Calculated results with some random noise added

polar orthorhombic HfO2, N occupying one O site and one F atom in place of a host O atom on neighbouring sites | approximate HSE06 | +4/+2 level relative to the VBM 1.08 eV